ScGa2 on Si(111), with Al segregated at the interface; ML-r2SCAN with HSE06 band edges (remark: this method failed a lab check); E_c − E_F at the interface 0.38 eV
ThHf2Sb3 in P-3m1, neutral Sb vacancy, Sb-rich; ML-r2SCAN; E_form 3.19 eV
K3Cs2UTe6 in I-4m2; ML-r2SCAN+rVV10; formation energy per atom -1.08 eV/atom
Os(0001)/Si-terminated La2SiO5(010); ML-r2SCAN+rVV10 (remark: this method failed a lab check); interfacial cleavage energy 1.10 J/m²
MoN on GaN(0001); ML-r2SCAN with HSE06 band edges (remark: this method failed a lab check); E_c − E_F at the interface 0.55 eV
ScPd3(110) on Li2S(110); ML-r2SCAN+rVV10 (remark: this method failed a lab check); work of separation (WoS) 1.56 J/m²
Y6Lu3Mg23Zr in P31m; ML-r2SCAN; intraband plasma frequency 2.43 eV
Gd1 O1 Sb1 Zn1(102) slab in P4/nmm; ML-r2SCAN; E_surf 0.63 J/m²
Mg1 Pd2 Tl1(100) slab in I4/mmm; ML-r2SCAN; E_surf 0.93 J/m²
Y9Ti3V2Cu6S26 in P21/m; ML-r2SCAN (remark: without LO-TO splitting); highest Γ-point phonon frequency 403 cm⁻¹
NiSbAsO6 in P-31c, (10-12) surface, from the bulk band edges; ML-HSE06; ionisation energy 9.04 eV
Nb1 Pb1 Pt1 in P4/nmm; ML-r2SCAN; formation energy per atom -0.31 eV/atom
InAs0.9375P0.0625/AlAs0.3125Sb0.6875 interface grown on InP(110); ML-HSE06 + SOC (remark: this method failed a lab check); barrier height for electrons going from InAs0.9375P0.0625 to AlAs0.3125Sb0.6875 0.84 eV
Be1 Ca1 Si1(10-10) slab in P63/mmc; ML-r2SCAN; adsorption energy E_ads of H at the r2SCAN level -0.65 eV
Cs2LiVS4 in Fddd, at 300 K; ML-r2SCAN+rVV10; κ_lat without phonon-isotope scattering 0.59 W/(m K)
Co1 Mn3 Nb1 Sn1 in P213; ML-r2SCAN, quasi-harmonic to first order; direction-averaged linear expansion coefficient α_L(300 K) computed with the r2SCAN functional 13.6 ppm/°C